Calculated results with some random noise added

| compound | symmetry | system | method | remark | E(+3/+2) - E$_{VBM}$ [eV] |
|---|---|---|---|---|---|
| monoclinic hafnium(IV) oxide | P2$_1$/c | Ta atom occupying a Hf lattice site complexed with an interstitial N atom (Ta$_\text{Hf}$–N$_\text{i}$) | approximate HSE06 | Ta_Hf–N_i can rearrange into a lower defect | 1.51 |